Approximate values from a learned model for materials that may not exist

We ran ML-r2SCAN+rVV10 on Sr2ScNbO6 (space group C2/m) and found that its predicted E_gap is 3.5 eV. We ran ML-r2SCAN+rVV10 on Li₆MgHf₂Zr₂N₈ (space group P2₁/c, No. 14) and found that its predicted E_gap is 1.9 eV. When Ti₅Pt₄Zn (space group P4/mmm, No. 123) is calculated with ML-DFT (r2SCAN), the predicted E_gap is 0.0 eV. We ran ML-DFT (r2SCAN) on YZrSe (space group P3m1, No. 156) and found that its predicted E_gap is 0.0 eV. When SrTcS3 (space group C2/c) is calculated with ML-DFT (r2SCAN), the predicted E_gap is 1.0 eV. We ran ML-DFT (r2SCAN) on Ti₃FePb₄O₁₀ (space group P2₁/c, No. 14) and found that its predicted E_gap is 0.3 eV. We ran ML-r2SCAN+rVV10 on Bi₂O₂(SeO₃) (space group Pnma, No. 62) and found that its predicted E_gap is 3.2 eV. We ran ML-DFT (r2SCAN) on YCoRhGe₂ (space group I4̄m2, No. 119) and found that its predicted E_gap is 0.0 eV.